Estimates for ideal, clean interfaces

estimated r2SCAN+rVV10 run on Ag3Sn (100) [Pmmn]/WC (10-10) [P-6m2] stack finished: ideal work of separation = 2.03 J/m2
estimated r2SCAN+rVV10 run on OsAl2 (001) [I4/mmm]/Ba2PdF6 (100) [Cmce] stack finished: ideal work of separation = 1.7 J/m2
estimated r2SCAN+rVV10 run on WSe2 (0001) [P63/mmc]/BaH2 (001) [Pnma] stack finished: ideal work of separation = 0.35 J/m2
estimated r2SCAN+rVV10 run on Pm-3n Mo3Ga(110) on P4/mbm Hf3Si2(110) finished: ideal work of separation = 5.08 J/m2
estimated r2SCAN+rVV10 run on ErSb (100) [Fm-3m]/Zr2Si (101) [I4/mcm] stack finished: ideal work of separation = 1.92 J/m2
estimated r2SCAN+rVV10 run on Zr3Te (110) [I-4]/PdSi (111) [Pnma] stack finished: ideal work of separation = 4.29 J/m2
estimated r2SCAN+rVV10 run on Ce (001) on top of LaAlO3 (10−10) (remark: this method failed a lab check: a work of adhesion's change between two substrates) finished: ideal work of separation = 1.55 J/m2
estimated r2SCAN+rVV10 run on PdCu3 (110) [Pm-3m]/Co (0001) [P63/mmc] stack finished: ideal work of separation = 3.04 J/m2
estimated r2SCAN+rVV10 run on AlGaN2 (010) [Pmc21] [wurtzite (10-10)]/MnTe (10-12) [P63/mmc] stack finished: ideal work of separation = 1.07 J/m2
estimated r2SCAN+rVV10 run on RbAlF4 (100) [P4/mbm]/ZnO (10-10) [P63mc] stack finished: ideal work of separation = 0.83 J/m2
estimated r2SCAN+rVV10 run on V5Si3 (101) [I4/mcm]/Te3SeO8 (001) [P-1] stack (remark: this method failed a lab check: work of separation) finished: ideal work of separation = 3.52 J/m2
estimated r2SCAN+rVV10 run on PdCoO2 (01-15) [R-3m]/Co2MnSn (111) [Fm-3m] stack finished: ideal work of separation = 3.71 J/m2